Machine-learning estimates, not calculations

In (001) (I4/mmm)/RbSmSe2 (10-11) (R-3m) interface
functional: estimated r²SCAN+rVV10
remark: this method failed a lab check: work of separation
ideal work of separation (W_sep): 0.4 J/m2

Ca2SnO4 (010) (Pbam)/CdZnTe2 (100) (P-4m2) [zincblende (110)] interface
functional: estimated r²SCAN+rVV10
ideal work of separation (W_sep): 0.6 J/m2

VTc (110) (Pm-3m)/TiO (20-1) (C2/m) interface
functional: estimated r²SCAN+rVV10
ideal work of separation (W_sep): 3.5 J/m2

TiGa3 (112) (I4/mmm)/LuN (100) (Fm-3m) interface
functional: estimated r²SCAN+rVV10
remark: this method failed a lab check: work of separation
ideal work of separation (W_sep): 1.3 J/m2

YZn (100) (Pm-3m)/Mg2V2O7 (010) (P-1) interface
functional: estimated r²SCAN+rVV10
remark: this method failed a lab check: work of separation
ideal work of separation (W_sep): 2.7 J/m2

Pm-3n Mo3Ga(100) on I4/mmm In(001)
functional: estimated r²SCAN+rVV10
ideal work of separation (W_sep): 2.8 J/m2

Mg (10-10) (P63/mmc)/Ag3Sn (001) (Pmmn) interface
functional: estimated r²SCAN+rVV10
ideal work of separation (W_sep): 1.5 J/m2

Pnma IrGe(001) on I41/amd Sn(110)
functional: estimated r²SCAN+rVV10
ideal work of separation (W_sep): 1.8 J/m2

Ag(001) on BeAl2O4(101) (olivine structure)
functional: estimated r²SCAN+rVV10
remark: this method failed a lab check: a work of adhesion's change between two substrates
separation work: 0.8 J/m2

R-3m CuRhO2(01-12) on F-43m CdS(110)
functional: estimated r²SCAN+rVV10
ideal work of separation (W_sep): 1.4 J/m2

CoSi2 (110) (Fm-3m)/AuZn (110) (Pm-3m) interface
functional: estimated r²SCAN+rVV10
ideal work of separation (W_sep): 2.6 J/m2

Al(001) on Ta-ended Ta2N(0001) (ε-Fe2N structure)
functional: estimated r²SCAN+rVV10
remark: this method has passed no lab check, and failed one on pairs that react
separation work: 4.3 J/m2

Im-3m Ta(100) on Pm-3m LaMg(110)
functional: estimated r²SCAN+rVV10
ideal work of separation (W_sep): 2.7 J/m2

R32 Ni3Se2(10-11) on Fm-3m Al(111)
functional: estimated r²SCAN+rVV10
ideal work of separation (W_sep): 1.5 J/m2

Cmcm TiSi2(021) on I-42d CuInTe2(110)
functional: estimated r²SCAN+rVV10
remark: this method failed a lab check: work of separation
ideal work of separation (W_sep): 0.9 J/m2

ZrRh3 (100) (Pm-3m)/CaSnO3 (001) (Pnma) interface
functional: estimated r²SCAN+rVV10
remark: this method failed a lab check: work of separation
ideal work of separation (W_sep): 2.8 J/m2